These calculated values have been blurred a little, so none is exact

According to approximate HSE06, substitutional B on the Al sublattice next to substitutional Ge on the Al sublattice in wurtzite AlN has a pair binding energy (B_Al(0) + Ge_Al(+1) → B_Al–Ge_Al(+1)) of 0.07 eV. According to approximate HSE06, the C_Si-Zr_Si pair in α-quartz SiO2 (P3221) (remark: C_Si–Zr_Si(-2) has rearranged away from the named sites; the host may rearrange around C_Si–Zr_Si(-2); some electrons of C_Si(-2) may be the host's own; the host may rearrange around C_Si(-2)) has a complex binding energy, C_Si(-2) + Zr_Si(0) → C_Si–Zr_Si(-2) of 2.39 eV. At the approximate HSE06 level, the Sc_Hf-Si_Hf complex in polar orthorhombic HfO2 (remark: the host may rearrange around Sc_Hf–Si_Hf(+1)) shows a binding energy (positive if they attract) (Sc_Hf(0) + Si_Hf(+1) → Sc_Hf–Si_Hf(+1)) of -0.23 eV. According to approximate HSE06, the Ca-on-Ga substitution with a vacant O site as its nearest neighbour in β-Ga2O3 has an association energy for Ca_Ga(+1) + v_O(+2) → Ca_Ga–v_O(+3) of 0.28 eV. At the approximate HSE06 level, tantalum in place of one hafnium atom beside aluminum at a hafnium site in HfZrO4 (Pc) (an ordered alloy) (remark: some electrons of Al_Hf–Ta_Hf(-4) may be the host's own; Al_Hf–Ta_Hf(-4) may not be converged; some electrons of Ta_Hf(-3) may be the host's own) shows a pair binding energy at total charge -4 of -0.39 eV. According to approximate HSE06, an extra O atom between lattice sites and the Sn_In substitutional defect side by side in crystalline InGaZnO4, with Ga and Zn ordered in rows (remark: Sn_In–O_i(-1) is lower with its parts further apart) has a binding energy (positive if they attract) (Sn_In(+1) + O_i(-2) → Sn_In–O_i(-1)) of 0.37 eV. At the approximate HSE06 level, the nearest-neighbour configuration of O at a site normally held by C and an interstitial C atom in diamond shows a binding energy, neutral complex from neutral partners of 9.99 eV. At the approximate HSE06 level, a complex of the F-on-O substitution and a single Nb atom replacing Ti at nearest-neighbour separation in rutile TiO2 (remark: sensitive to the host's soft mode) shows a complex binding energy for total charge 0 of -0.38 eV. At the approximate HSE06 level, the Al_Ge-Al_Ge complex in tetragonal GeO2 shows a binding energy with pair and constituents neutral of 0.29 eV. According to approximate HSE06, the nearest-neighbour configuration of Fe occupying one Ga site and an extra Ga atom between lattice sites in wurtzite GaN (remark: Fe_Ga–Ga_i(+1) has rearranged away from the named sites) has a binding energy (positive if they attract) (between neutral defects) of 3.09 eV. According to approximate HSE06, Zn replacing an Al atom paired with the Al vacancy in α-Al2O3 (remark: Zn_Al–v_Al can rearrange into a lower defect; v_Al can rearrange into a lower defect) has an energy lowering upon pairing, Zn_Al(-1) + v_Al(0) → Zn_Al–v_Al(-1) of 0.38 eV. At the approximate HSE06 level, a complex of substitutional P on the Ge sublattice and substitutional P on the Ge sublattice in germanium shows an energy gain upon P_Ge(+1) + P_Ge(+1) + e⁻ → P_Ge–P_Ge(+1) of -0.27 eV. At the approximate HSE06 level, the nearest-neighbour configuration of the V_Si defect and interstitial H in beta-Si3N4 (P63/m) (remark: v_Si(-4) may not be converged; v_Si can rearrange into a lower defect) shows an association energy for v_Si(-4) + H_i(+1) → v_Si–H_i(-3) of 4.91 eV. At the approximate HSE06 level, the V_O-H_i pair in hexagonal La2O3 (P-3m1) (remark: a level of v_O(-1) may be missing) shows a binding energy (positive if they attract) (v_O(-1) + H_i(-1) → v_O–H_i(-2)) of 0.07 eV. At the approximate HSE06 level, the N-on-O substitution paired with Al occupying one Si site at nearest-neighbour distance in ZrSiO4 (I41/amd) shows a binding energy (positive if they attract) (between neutral defects) of 0.71 eV. According to approximate HSE06, Na substituting for Cd beside Na on the Cd site in zinc-blende CdTe has a binding energy evaluated at mid-gap of -0.43 eV. At the approximate HSE06 level, Mg substituting for Si immediately neighbouring the Sc_Si substitutional defect in 4H-SiC shows a E_B (neutral) of 0.19 eV. At the approximate HSE06 level, a nearest-neighbor pair of an extra, interstitial H atom and substitutional Si on the Ga sublattice in In0.5Ga0.5As, with In and Ga in alternate (001) planes (the real alloy is mostly random) shows a binding energy (positive if they attract) (Si_Ga(+1) + H_i(+1) + 2 e⁻ → Si_Ga–H_i(0)) of 0.36 eV. According to approximate HSE06, interstitial C beside Te replacing a Si atom in silicon (remark: the host may rearrange around Te_Si–C_i(+1)) has a reaction energy gain for Te_Si(+1) + C_i(0) → Te_Si–C_i(+1) of 1.26 eV. At the approximate HSE06 level, Al in place of one Y atom next to Si at an Y site in bixbyite Y2O3 shows a binding energy of the pair in charge state -1 of 0.34 eV. According to approximate HSE06, a complex of a F atom occupying a S site and a H interstitial in bulk 2H-MoS2 has an energy gain upon F_S(0) + H_i(-1) → F_S–H_i(-1) of 1.28 eV. According to approximate HSE06, Ti on Hf's site next to a vacancy of Hf in HfSiO4 (I41/amd) has a binding energy (positive if they attract) (between neutral defects) of 0.66 eV. At the approximate HSE06 level, the first-neighbour pair formed by the N-on-As substitution and the S_As substitutional defect in cubic GaAs (remark: the host may rearrange around N_As–S_As(-1)) shows a stabilization energy of the pair in N_As(0) + S_As(+1) + 2 e⁻ → N_As–S_As(-1) of 0.25 eV. At the approximate HSE06 level, the O monovacancy in the first coordination shell of the V_O defect in tetragonal SnO shows a fixed-charge binding energy for v_O(0) + v_O(+2) → v_O–v_O(+2) of 0.45 eV. At the approximate HSE06 level, Cl on O's site next to Si on Zr's site in monoclinic ZrO2 (remark: the host may rearrange around Cl_O–Si_Zr(+3)) shows a pair binding energy at total charge +3 of 1.97 eV. At the approximate HSE06 level, a complex of P substituting for Si and an extra H atom between lattice sites at nearest-neighbour separation in Si2N2O (Cmc21) shows a binding energy (positive if they attract) (P_Si(-1) + H_i(-1) → P_Si–H_i(-2)) of 0.32 eV. At the approximate HSE06 level, a complex of a hydrogen atom at an interstitial site and a hydrogen interstitial in bulk 2H-WS2 shows a binding energy (positive if they attract) (H_i(0) + H_i(0) → H_i–H_i(0)) of 2.69 eV. At the approximate HSE06 level, N on O's site next to Si on Sc's site in cubic Sc2O3 (Ia-3) shows a binding energy at E_F = mid-gap of 0.65 eV. According to approximate HSE06, the C_O substitutional defect and Mg on the In sublattice on neighbouring sites in bixbyite In2O3 (Ia-3) (remark: C_O–Mg_In(+5) may not be converged; C_O(+6) may not be converged) has a binding energy for C_O(+6) + Mg_In(-1) → C_O–Mg_In(+5) of 3.41 eV. At the approximate HSE06 level, one N atom in place of a host Se atom and N substituting for Se on neighbouring sites in bulk 2H-WSe2 (remark: N_Se–N_Se(-1) has its parts in two layers) shows an energy gain upon N_Se(-1) + N_Se(0) → N_Se–N_Se(-1) of 0.23 eV. According to approximate HSE06, the 1NN complex of the H_i defect with substitutional Al on the Zn site in zinc-blende ZnS has an energy gain upon Al_Zn(+1) + H_i(-1) → Al_Zn–H_i(0) of 0.97 eV. According to approximate HSE06, the H interstitial and As at a site normally held by B side by side in zinc-blende BAs has a binding energy of the -1 complex of 1.01 eV.